| Formula | Space group | Method | m*_DOS (electrons) [mₑ] |
|---|---|---|---|
| In4SiSn3Te2S3 | I-42d | ML-r2SCAN+rVV10 | 0.194 |
| PtSr₂Br₂ | #71 | ML-r2SCAN+rVV10 | 2.08 |
| Ba₃LaV₂O₉ | #5 | ML-r2SCAN+U | 4.7 |
| CaMg₅Cu₂Br₁₄ | #12 | ML-r2SCAN+rVV10 | 0.32 |
| Sr3MgHfN4 | Pnna | ML-r2SCAN+rVV10 | 0.43 |
| LaYH₂I₄ | #187 | ML-r2SCAN+rVV10 | 3.1 |
| C24H12Au4O8S8 | C2/m | ML-r2SCAN+rVV10 | 3.2 |
| Te₂Sb₂O₆(O₂) | #2 | ML-DFT-r2SCAN | 1.55 |
| Rb₂CeNdS₄ | #10 | ML-r2SCAN+rVV10 | 1.10 |
| LiAl₅Si₄ON₁₀ | #1 | ML-DFT-r2SCAN | 0.41 |
| BaLu₂Ni₂TeO₈ | #71 | ML-r2SCAN+U | 0.96 |
| Li₆Be₂CdH₁₂ | #14 | ML-DFT-r2SCAN | 1.23 |
| BaTa₂O₆ | #51 | ML-DFT-r2SCAN | 1.42 |
| K₆O₂BrAt | #65 | ML-r2SCAN+rVV10 | 0.37 |
| C₁₂H₁₆N₂O₁₂ | #2 | ML-r2SCAN+rVV10 | 7.6 |
| Y₂(TeO₄)₃ | #60 | ML-DFT-r2SCAN | 0.61 |